# Values estimated by a neural network for possibly hypothetical materials (not calculations)

We ran ML-r2SCAN+rVV10 on CeP2Au2Se4 in #205 and found that its F_vib(100 K) is 21.2 meV/atom.

When TiB in Pnma is calculated with ML-r2SCAN meta-GGA, the worst-axis ρ_0λ is 18.1 ×10⁻¹⁶ Ω m².